Surrogate-model predictions

{"compound": "PtTe(0001) [R-3m] covered by NdMg₂(111) [Fd-3m]", "method": "ML-estimated r2SCAN+rVV10", "work of separation (WoS) [J/m2]": 2}
{"compound": "Ni(001) on WSi-ended W5Si3(110) (W5Si3 structure)", "method": "ML-estimated r2SCAN+rVV10", "remark": "this method has passed no lab check, and failed one on pairs that react", "interfacial cleavage energy [J/m2]": 5}
{"compound": "RuAl₂(111) [Fddd] covered by SiO₂(110) [I-42d]", "method": "ML-estimated r2SCAN+rVV10", "work of separation (WoS) [J/m2]": 1.9}
{"compound": "SrMoO₄(101) [I4₁/a] covered by MnAl(001) [P4/mmm]", "method": "ML-estimated r2SCAN+rVV10", "remark": "this method failed a lab check: work of separation", "work of separation (WoS) [J/m2]": 0.7}